Neural-network predictions for possibly hypothetical materials:

Q: What does ML-r²SCAN+rVV10 give for FeY3S [P21/m, no. 11]?
A: The atomization energy per atom with SOC is 4.99 eV/atom.

Task: estimate the ML-DFT (r2SCAN) result for Hf8CsC2N8 [P2/m, no. 10].
Answer: total DOS at the Fermi energy 0.129 per eV per atom

Task: estimate the ML-DFT (r2SCAN) result for NbCu3Mn2 [P4/mmm].
Answer: 633 nm reflectance 58.1 %

Q: What does ML-DFT (r2SCAN) give for In3Pd2Sn [P6/mmm, no. 191]?
A: The 13 component of the elastic stiffness tensor in Voigt notation is 63 GPa.

Q: What does ML-r²SCAN shifted to the HSE06 gap give for LuK3Sb2O6 [P-3m1, no. 164]?
A: The n⊥c (λ = 589 nm) is 1.96.

Q: What does ML-DFT (r2SCAN) give for YAsSb [P21/m, no. 11]?
A: The ε″ (interband, 1.5 eV) is 14.2.

Task: estimate the ML-DFT (r2SCAN) result for Al2Ta2Ca2SrBaO12 [P-1, no. 2].
Answer: F_vib including zero-point energy at 1000 K -219 meV atom⁻¹

Task: estimate the ML-DFT (r2SCAN) result for BaSrLa4Cu2Ir2 [P3m1].
Answer: ε″ (interband, 5 eV) 4.94

Q: What does ML-r²SCAN+rVV10 give for ZnAg2HfS4 [I222]?
A: The splitting between the lowest and second-lowest conduction bands is 0.36 eV.

Task: estimate the ML-DFT (r2SCAN) result for Y2W3O12 [Pbcn].
Answer: bulk modulus under hydrostatic loading 26 GPa

Q: What does ML-DFT (r2SCAN) give for Ca3Pt4Si7 [C2/m]?
A: The 33 component of the elastic stiffness tensor in Voigt notation is 206 GPa.

Q: What does ML-r²SCANh give for RuSn2Ga4Si2O9 [I4/mmm, no. 139]?
A: The calculated density is 5.66 g/cm³.